Machine-learning estimates, not calculations

We ran ML-HSE06 on the first-neighbour pair formed by Cd substituting for Hf and the In_Hf substitutional defect in monoclinic HfO2 and found that its binding energy of the pair in charge state -1 is 0.52 eV.